Estimated by a model fitted to DFT

Formula & Method & Remark & Ideal work of separation [J/m²] \\
\hline
film of Y4C5(110) on Cs2PtC2(11-20) & ML-r²SCAN+rVV10 & this method failed a lab check: work of separation & 0.94 \\
F-43m BN(100) on R-3 SbI3(10-11) & ML-r²SCAN+rVV10 & - & 0.44 \\
Pmc21 ScAlN2(010) [wurtzite (10-10)] on Aea2 Si2CN4(100) & ML-r²SCAN+rVV10 & - & 2.19 \\
film of Cr3C2(101) on ZnGeAs2(101) & ML-r²SCAN+rVV10 & this method failed a lab check: work of separation & 2.26 \\
film of NbRh3(110) on GaAs(110) & ML-r²SCAN+rVV10 & this method failed a lab check: work of separation & 3.25 \\
R-3m B(10-11) on Fm-3m Li2Se(111) & ML-r²SCAN+rVV10 & - & 1.07 \\
Pm-3m Ni3Ge(110) on P6222 NbGe2(10-10) & ML-r²SCAN+rVV10 & - & 4.32 \\
film of Ru(0001) on Pd3Sn(111) & ML-r²SCAN+rVV10 & - & 3.88 \\
film of NiSi2(111) on NiSi(001) & ML-r²SCAN+rVV10 & - & 2.51 \\
Ir(111) on ZnF2(100) (rutile structure) & ML-r²SCAN+rVV10 & this method has passed no lab check, and failed one on pairs that react & 0.51 \\
film of Ni3P(110) on Bi2Se3(0001) & ML-r²SCAN+rVV10 & this method failed a lab check: work of separation & 0.86 \\
film of ZrAl3(001) on CoF2(110) & ML-r²SCAN+rVV10 & this method failed a lab check: work of separation & 1.37 \\
film of CdO(100) on Cu3PSe4(110) & ML-r²SCAN+rVV10 & - & 0.49 \\
Mg(0001) on a MgB2(10−11) substrate & ML-r²SCAN+rVV10 & this method has passed no lab check, and failed one on pairs that react & 1.84 \\
film of TmIn3(110) on IrO2(110) & ML-r²SCAN+rVV10 & - & 3.62 \\
P42/mmc PtS(100) on R-3m RbHoS2(0001) & ML-r²SCAN+rVV10 & - & 0.74 \\
film of HfB2(11-20) on Mg(10-11) & ML-r²SCAN+rVV10 & - & 3 \\
film of Ta4AlC3(0001) on V3Ge(100) & ML-r²SCAN+rVV10 & - & 4.5 \\
Pm-3m Ti3AlN(111) on P63/mmc Cr2AlC(0001) & ML-r²SCAN+rVV10 & - & 5.63 \\
film of LaSe(100) on MgSe(100) & ML-r²SCAN+rVV10 & this method failed a lab check: work of separation & 0.7 \\
film of NiF2(100) on Tm2O2S(01-11) & ML-r²SCAN+rVV10 & - & 0.82 \\
film of Si3Ge(110) [diamond structure (100)] on Ba2HfS4(001) & ML-r²SCAN+rVV10 & - & 0.84 \\
film of ZrTe2(0001) on Ti2N(110) & ML-r²SCAN+rVV10 & - & 2.09 \\
film of tetragonal MoO2(100) on Sc5Si3(10-10) & ML-r²SCAN+rVV10 & - & 3.26 \\
film of TiSe2(0001) on CoSi2(110) & ML-r²SCAN+rVV10 & - & 1.02 \\
film of GdTaO4(010) on InS(010) & ML-r²SCAN+rVV10 & - & 0.63 \\
I-4 Ni3P(110) on Fm-3m Cs2SnCl6(111) & ML-r²SCAN+rVV10 & this method failed a lab check: work of separation & 0.5 \\
film of CoSn2(110) on Os(10-11) & ML-r²SCAN+rVV10 & - & 3.87 \\
film of ThTe(100) on tetragonal YSi2(103) & ML-r²SCAN+rVV10 & - & 3.06 \\
P43212 ZnP2(001) on P63mc AlN(10-10) & ML-r²SCAN+rVV10 & - & 1.67 \\
film of YPt2(110) on Hf3Ge(100) & ML-r²SCAN+rVV10 & - & 4.24 \\
film of Pd2B(101) on Ba3As2O8(01-12) & ML-r²SCAN+rVV10 & this method failed a lab check: work of separation & 0.63 \\